tetragonal SrAu2O4 (space group I4_1/a, #88), C_{O} center
functional: ML-r²SCAN with HSE06 band edges
remark: further charges may be stable
transition level above valence band (+1/0): 1.2 eV